Approximate values from a learned model for possibly hypothetical materials.

We ran ML-DFT-r2SCAN on the In₃₇Zn₁₇Nb₉Zr₉ (121) surface (Immm) and found that its surface energy is 1.06 J/m2.
When the In₃IrN₂₀O₅₆ (101) surface (P1) is calculated with ML-DFT-r2SCAN, the surface energy is 0.14 J/m2.
We ran ML-r2SCAN+rVV10 on the Ga₇AlTe₂₃Se₃ (10-1) surface (Cm) and found that its surface energy is 0.24 J/m2.
When the BaPrGaSbPd₂ (011) surface (Cmcm) is calculated with ML-r2SCAN+rVV10, the surface energy is 0.94 J/m2.
When the KCs₃Cl₄ (0001) surface (R-3m) is calculated with ML-DFT-r2SCAN, the surface energy is 0.17 J/m2.
We ran ML-DFT-r2SCAN on the (22-1) surface of Ni2Pd3 (C2/c) and found that its surface energy is 1.59 J/m2.
We ran ML-DFT-r2SCAN on the (201) surface of Sr15CdGa8P8N32 (P1) and found that its surface energy is 1.12 J/m2.
We ran ML-r2SCAN+rVV10 on the ZnCdAsI (013) surface (Pmma) and found that its surface energy is 0.40 J/m2.
When the (0001) surface of Na2Pt(OH)6 (P-3) is calculated with ML-DFT-r2SCAN, the surface energy is 0.19 J/m2.
When the (0001) surface of LaAlTe3 (R-3) is calculated with ML-DFT-r2SCAN, the surface energy is 0.04 J/m2.
When the WTeSe (10-1) surface (C2/m) is calculated with ML-r2SCAN+rVV10, the surface energy is 0.25 J/m2.
When the (10-1) surface of Mg2CoNbO6 (P-1) is calculated with ML-r2SCAN+U, the surface energy is 1.33 J/m2.